Output of a DFT surrogate for possibly hypothetical materials (not calculations)

| compound | theory | remark | result |
|---|---|---|---|
| Sr0.5Ca0.5SnO3–PbHf0.25Ti0.75O3 heterointerface grown on PbHf0.25Ti0.75O3(001) | an ML model of a dielectric-dependent hybrid + spin-orbit coupling | this method failed a lab check | valence band offset ΔEv (positive if lower in PbHf0.25Ti0.75O3) -1.79 eV |
| AgNbO3/LaAlO3 on SrTiO3(001) | an ML model of a dielectric-dependent hybrid + spin-orbit coupling | this method failed a lab check | valence band offset ΔEv (positive if lower in LaAlO3) 0.90 eV |
| β-Al1.25In0.5Ga0.25O3–β-Al0.25In0.25Ga1.5O3 heterointerface grown on β-AlGaO3(010) | an ML model of a dielectric-dependent hybrid + spin-orbit coupling | this method failed a lab check | valence band offset ΔEv (positive if lower in β-Al0.25In0.25Ga1.5O3) -0.13 eV |
| β-Al0.5In0.25Ga1.25O3/β-Al1.25In0.25Ga0.5O3 on β-Al1.25In0.25Ga0.5O3(−201) | an ML model of a dielectric-dependent hybrid + spin-orbit coupling | this method failed a lab check | valence band offset ΔEv (positive if lower in β-Al1.25In0.25Ga0.5O3) 0.28 eV |
| PbTiO3–SrZr0.25Ti0.75O3 heterointerface grown on SrSn0.75Ti0.25O3(001) | an ML model of a dielectric-dependent hybrid + spin-orbit coupling | this method failed a lab check | valence band offset ΔEv (positive if lower in SrZr0.25Ti0.75O3) 1.02 eV |
| β-(Al0.625Ga0.375)2O3–β-Al0.75In0.5Ga0.75O3 heterointerface grown on β-AlIn0.25Ga0.75O3(−201) | an ML model of a dielectric-dependent hybrid + spin-orbit coupling | this method failed a lab check | valence band offset ΔEv (positive if lower in β-Al0.75In0.5Ga0.75O3) -0.60 eV |
| β-Al0.5In0.25Ga1.25O3–β-(Al0.75In0.25)2O3 heterointerface grown on β-Lu2O3(010) | an ML model of a dielectric-dependent hybrid + spin-orbit coupling | this method failed a lab check | valence band offset ΔEv (positive if lower in β-Al1.5In0.5O3) 0.38 eV |
| PbZr0.25Sn0.75O3–LaAl0.25Lu0.75O3 heterointerface grown on PbHf0.75Sn0.25O3(001) | an ML model of a dielectric-dependent hybrid + spin-orbit coupling | this method failed a lab check | valence band offset ΔEv (positive if lower in LaAl0.25Lu0.75O3) 0.13 eV |
| Ba0.5Pb0.5HfO3/PbTiO3 on Ba0.5Pb0.5HfO3(001) | an ML model of a dielectric-dependent hybrid + spin-orbit coupling | this method failed a lab check | valence band offset ΔEv (positive if lower in PbTiO3) -0.55 eV |
| BiAl0.75Y0.25O3–YIn0.5Lu0.5O3 heterointerface grown on YIn0.75Lu0.25O3(001) | an ML model of a dielectric-dependent hybrid + spin-orbit coupling | this method failed a lab check | valence band offset ΔEv (positive if lower in YIn0.5Lu0.5O3) 0.31 eV |
| Ba0.5Ca0.5Hf0.25Sn0.75O3–SrHfO3 heterointerface grown on SrHfO3(001) | an ML model of a dielectric-dependent hybrid + spin-orbit coupling | this method failed a lab check | valence band offset ΔEv (positive if lower in SrHfO3) -0.14 eV |
| KNbO3–YIn0.5Lu0.5O3 heterointerface grown on CaHf0.25Sn0.75O3(001) | an ML model of a dielectric-dependent hybrid + spin-orbit coupling | this method failed a lab check | valence band offset ΔEv (positive if lower in YIn0.5Lu0.5O3) -0.24 eV |